formula & symmetry & case & functional & remark & result \\
\hline
hexagonal tantalum niobium nitride (Ta2NbN3) & P-6 & - & ML-DFT (r2SCAN) & - & plasma frequency ω_p 1.57 eV \\
MgAl2Se4 & Pc & - & ML-r2SCAN+rVV10 & - & E_form -1.13 eV per atom \\
trigonal Ra3P2S8 & P-3m1 & S_Ra & ML-r2SCAN with HSE06 band edges & further charges may be stable & (+/0) defect level above the top of the valence band 0.55 eV \\
Co72W7B21 amorphous alloy & - & - & ML-DFT (r2SCAN) & a learned potential made the glass & dens. 9.56 g/cm³ \\
CsSrAsS4 & P21/m & (100) surface, from the bulk band edges & ML-hybrid DFT (HSE06) & - & valence band maximum below the vacuum level 5.36 eV \\
Li5KIn4Ga2Te12 & P-62m & - & ML-hybrid DFT (HSE06) & - & estimated electronic band gap 1.58 eV \\
Rh3Se8/ZnSe (001) metal-semiconductor junction & - & - & ML-DFT (r2SCAN) & - & interfacial energy per unit area (γ_int) 0.84 J m-2 \\
a-BaTaO$_{x}$ (Ba:Ta = 83:17) & - & - & ML-r2SCAN+rVV10 & a learned potential made the glass & elastic modulus 41.7 GPa \\
cubic Na3KLi2Ga2F12 & Pn-3m & - & ML-r2SCAN, quasi-harmonic to first order & - & average linear CTE at 300 K (r2SCAN) 30.5 ppm/°C \\
a-(MgO)0.699(CaO)0.208(Y2O3)0.093 & - & - & ML-r2SCAN+rVV10 & a learned potential made the glass & formation energy per atom -3.06 eV per atom \\
GeTiO4 & P2/c & interstitial Ge & ML-r2SCAN with HSE06 band edges & further charges may be stable & (+/0) defect level above the top of the valence band 3.73 eV \\
tetragonal LaOF & P4/nmm & vanadium substituting for La & ML-hybrid DFT (HSE06) & further charges may be stable & (0/-) defect level above the top of the valence band 4.09 eV \\